Estimated by a model fitted to DFT

We ran surrogate r2SCAN on mobile interstitial Co, q = 0 in ZnTe (zinc-blende) and found that its migration barrier is 0.25 eV. When Hf migration by the interstitial mechanism in GaP (F-43m) (zinc-blende, charge +1) is calculated with surrogate HSE06, the migration barrier is 1.88 eV. We ran estimated r2SCAN on mobile interstitial Co [+2] in tetragonal ZrO2 and found that its migration barrier is 2.27 eV. When interstitial vanadium diffusion in wurtzite aluminum nitride (P63mc, No. 186) (q = 0) is calculated with ML-r2SCAN, the migration barrier is 2.03 eV. When O on interstitial sites in the +2 charge state in SiC (4H) is calculated with ML-estimated r2SCAN, the diffusion barrier is 2.87 eV. When Re atom at an interstitial site, q = +1 in crystalline InGaZnO4, with Ga and Zn ordered in rows is calculated with ML-estimated r2SCAN, the migration enthalpy is 1.26 eV. We ran estimated r2SCAN on the Sb_N–V_N complex in WC-type TaN and found that its migration enthalpy is 5.36 eV. When interstitial Pd carrying total charge +3 in Ga2O3 (β-phase) is calculated with surrogate HSE06, the rate-limiting migration barrier is 0.85 eV. We ran ML-predicted HSE06 on Ga-site Ti with an adjacent Ga vacancy carrying total charge -2 in GaSb (zinc-blende) and found that its kinetic barrier to long-range diffusion is 1.93 eV. When I_O with a neighbouring V_O in the +3 charge state in HfO2 (polar orthorhombic) is calculated with estimated r2SCAN, the migration energy is 2.22 eV. We ran ML-HSE06 on Sc migration by the interstitial mechanism in Si3N4 (P63/m) (β-phase, charge +1) and found that its kinetic barrier to long-range diffusion is 0.44 eV. We ran estimated HSE06 on interstitial Mn carrying total charge +1 in quartz-type GeO2 and found that its rate-limiting migration barrier is 0.3 eV. We ran estimated r2SCAN on the interstitial Ge atom with charge +4 in zinc-blende InP and found that its rate-limiting migration barrier is 1.92 eV. When Ta_i in charge state +3 in YOF (R-3m) (rhombohedral) is calculated with ML-HSE06, the migration enthalpy is 2.12 eV. We ran ML-predicted HSE06 on mobile interstitial Mn in charge state +3 in zinc-blende CdTe and found that its migration barrier is 0.84 eV. We ran ML-predicted r2SCAN on migration of interstitial Br in YF3 (Pnma) (orthorhombic, charge -1) and found that its rate-limiting migration barrier is 0.82 eV. When Ru_i^+1 in TiO2 (anatase) is calculated with ML-estimated HSE06, the migration barrier is 1.47 eV. We ran ML-estimated r2SCAN on Mo on interstitial sites in the +1 charge state in α-Al2O3 and found that its migration energy is 2.89 eV. We ran ML-r2SCAN on interstitial W atoms, q = 0 in bixbyite Y2O3 and found that its migration energy is 1.95 eV. We ran ML-estimated r2SCAN on the interstitial Al atom [-1] in SiGe (ordered zinc-blende) and found that its energy barrier for diffusion (excluding formation) is 0.99 eV. When the interstitial Si atom in charge state +2 in Ge (Fd-3m) (diamond-cubic) is calculated with ML-HSE06, the hopping barrier for long-range diffusion is 1.03 eV. We ran ML-predicted r2SCAN on Nb in interstitial configuration in charge state +2 in SiO2 (P3221) (α-quartz) and found that its activation energy for migration is 0.55 eV.